Surrogate-model predictions

- P42/mnm CrO2(100) on Pm-3m Ni3Si(110): ML-predicted r2SCAN+rVV10 W$_{sep}$ 2.51 J/m^2
- fcc Ac (100)/rutile IrO$_2$ (101) stack: ML-predicted r2SCAN+rVV10 W$_{sep}$ 4.47 J/m^2